According to ML-r²SCAN+rVV10, a-Ga–Si–Sb–Se (15 at.% Ga, 25 at.% Si, 17 at.% Sb and 43 at.% Se) (remark: a learned potential made the glass) has a density of 4.35 g/cm³.
According to ML-r²SCAN+rVV10, amorphous Ge71Si29 oxynitride with 17% N (remark: a learned potential made the glass) has a density of 3.58 g/cm³.
At the ML-r²SCAN+rVV10 level, a-B0.41K0.3Si0.29Ox (remark: a learned potential made the glass) shows a density of 2.14 g/cm³.
At the ML-r²SCAN+rVV10 level, a-Ti0.54Hf0.29B0.17Ox (remark: a learned potential made the glass) shows a density of 5.43 g/cm³.
According to ML-r²SCAN+rVV10, a-NbTiOx (Nb:Ti = 84:16) (remark: a learned potential made the glass) has a density of 4.16 g/cm³.
According to ML-r²SCAN+rVV10, a-Ga–Ge–Sb–Te (9 at.% Ga, 25 at.% Ge, 18 at.% Sb and 48 at.% Te) (remark: a learned potential made the glass) has a density of 5.60 g/cm³.
At the ML-r²SCAN+rVV10 level, a-Si0.59Na0.29Ba0.12Ox (remark: a learned potential made the glass) shows a density of 2.87 g/cm³.
According to ML-r²SCAN+rVV10, amorphous Sc79La21 oxynitride with 43% N (remark: a learned potential made the glass) has a density of 4.53 g/cm³.
At the ML-r²SCAN+rVV10 level, amorphous N51Bi49 oxide (remark: a learned potential made the glass) shows a density of 6.44 g/cm³.
According to ML-r²SCAN+rVV10, amorphous Ta68P32 oxynitride with 32% N (remark: a learned potential made the glass) has a density of 6.73 g/cm³.
At the ML-r²SCAN+rVV10 level, amorphous Ge38Si41Te21 (remark: a learned potential made the glass) shows a density of 4.42 g/cm³.
At the ML-r²SCAN+rVV10 level, amorphous indium gallium tin oxide (In0.36Ga0.35Sn0.29O1.645) (remark: a learned potential made the glass) shows a density of 6.32 g/cm³.
According to ML-r²SCAN+rVV10, amorphous W45Zr21Se34 (remark: a learned potential made the glass) has a density of 10.76 g/cm³.
According to ML-r²SCAN+rVV10, amorphous Hf69Zr18Ni13 oxide (remark: a learned potential made the glass) has a density of 8.52 g/cm³.
At the ML-r²SCAN level, Co–Zr–Hf metallic glass (92 at.% Co, 6 at.% Zr and 2 at.% Hf) (remark: a learned potential made the glass) shows a density of 8.95 g/cm³.
According to ML-r²SCAN+rVV10, a-W0.62La0.38Ox (remark: a learned potential made the glass) has a density of 6.16 g/cm³.